CaCu(CO3)(OH) (P63/m) / ML-r²SCAN+rVV10 shifted to the HSE06 gap / theoretical maximum power conversion efficiency of a 0.5 μm thick solar cell from direct absorption 0 %
TiFe₂₀O₃₂ (R32) / ML-r²SCAN+U shifted to the HSE06 gap / theoretical maximum power conversion efficiency of a 0.5 μm thick solar cell from direct absorption 2 %
RhTiLa₂O₆ (P2₁/c) / ML-r²SCAN+U shifted to the HSE06 gap / theoretical maximum power conversion efficiency of a 0.5 μm thick solar cell from direct absorption 14 %
Cs₂GeF₆ (I4₁22) / ML-r²SCAN shifted to the HSE06 gap / theoretical maximum power conversion efficiency of a 0.5 μm thick solar cell from direct absorption 0 %
HfLi₂TeO₆ (Pnn2) / ML-r²SCAN shifted to the HSE06 gap / theoretical maximum power conversion efficiency of a 0.5 μm thick solar cell from direct absorption 0 %
AlRbP₄O₁₂ (C2/m) / ML-r²SCAN shifted to the HSE06 gap / theoretical maximum power conversion efficiency of a 0.5 μm thick solar cell from direct absorption 0 %
S₁₅H₁₇B₃O₃ (P1̄) / ML-r²SCAN+rVV10 shifted to the HSE06 gap / theoretical maximum power conversion efficiency of a 0.5 μm thick solar cell from direct absorption 0 %
MgGe₂O₅ (Cmce) / ML-r²SCAN shifted to the HSE06 gap / theoretical maximum power conversion efficiency of a 0.5 μm thick solar cell from direct absorption 0 %
CrScLaN₄ (P2₁/m) / ML-r²SCAN shifted to the HSE06 gap / theoretical maximum power conversion efficiency of a 0.5 μm thick solar cell from direct absorption 10 %
Ag₃H₆RhOF₃ (R3̄m) / ML-r²SCAN+rVV10 shifted to the HSE06 gap / theoretical maximum power conversion efficiency of a 0.5 μm thick solar cell from direct absorption 9 %
Ti₁₂O₁₃ (P1) / ML-r²SCAN+U shifted to the HSE06 gap / theoretical maximum power conversion efficiency of a 0.5 μm thick solar cell from direct absorption 18 %
C₂₀H₂₀AgF₆Zr₄P (I4̄) / ML-r²SCAN+rVV10 shifted to the HSE06 gap / theoretical maximum power conversion efficiency of a 0.5 μm thick solar cell from direct absorption 1 %